Estimates from a network trained on simulations for known or invented materials (not calculations).

With ML-r2SCAN+rVV10, we obtain for the CoPt(001)/SnWO$_4$(010) interface (remark: this method failed a lab check) a W$_{sep}$ of 1.34 J/m².
With ML-r2SCAN+rVV10, we obtain for the CoPt(001)/Ca$_3$PN(100) interface (remark: this method failed a lab check) a W$_{sep}$ of 2.10 J/m².
With ML-r2SCAN+rVV10, we obtain for the Sn(101)/Cu$_2$CdSnTe$_4$(101) interface (remark: this method failed a lab check) a W$_{sep}$ of 0.77 J/m².
With ML-r2SCAN+rVV10, we obtain for the ZrMo$_2$O$_8$(001)/Sr$_2$Nb$_2$O$_7$(010) interface (remark: this method failed a lab check) a W$_{sep}$ of 0.81 J/m².